Output of a DFT surrogate for known or invented materials (not calculations)

| formula | symmetry | functional | remark | estimated band gap [eV] |
|---|---|---|---|---|
| Ag2HgGeS4 | #31 | ML-DD-RSH-CAM with spin-orbit coupling | - | 1.71 |
| ZnPo2PbAu6O14 | #82 | an ML model of an optimally tuned hybrid | - | 1.15 |
| Sr3ScZr2O8F | #99 | ML-HSE06 | - | 4.80 |
| CaCu3Bi2O8 | #15 | ML-G0W0 with spin-orbit coupling | - | 0.70 |
| RbPO2NH | #148 | ML-HSE06 | - | 6.81 |
| Ca5La5Sb4As4 | #36 | ML-HSE06 | - | 0.00 |
| Mg7Zn2Se4S5 | #5 | ML-GW (G0W0 from r²SCAN) | - | 4.51 |
| LiCdBr3 | #3 | ML-HSE06 | - | 4.21 |
| Sr7PbS8 | #123 | ML-HSE06 | - | 2.73 |
| TbTl2O4I | #123 | ML-HSE06 | 4f levels left out | 1.44 |
| KSr2IO6 | R-3 | ML-HSE06 | - | 4.75 |
| RhAl31Sb8As24 | #160 | ML-HSE06 | - | 0.75 |